{"formula": "LiSrGdSe3", "sg": "C2/m", "case": "Mn on Li's site", "xc": "ML-HSE06", "remark": "further charges may be stable", "(+1/0) defect level above the top of the valence band [eV]": 2.00}